Machine-learning estimates, not calculations

According to ML-HSE06, the Si vacancy paired with an extra, interstitial H atom in alpha-quartz SiO2 (P3221) has a binding energy (positive if they attract) (v_Si(-1) + H_i(+1) → v_Si–H_i(0)) of 3.61 eV. According to surrogate HSE06, P on O's site next to interstitial C in β-Ga2O3 (C2/m) has an energy lowering upon pairing, P_O(+5) + C_i(+2) → P_O–C_i(+7) of -1.92 eV.